I4/mmm TaNi2(112) on P3221 SiO2(10-10)
functional: ML-r2SCAN+rVV10
shortest nearest-neighbor distance across the interface: 1.92 Å

tetragonal CdAs2(110)/cubic Ge(110) stack, fit 2
functional: ML-r2SCAN+rVV10
shortest nearest-neighbor distance across the interface: 2.46 Å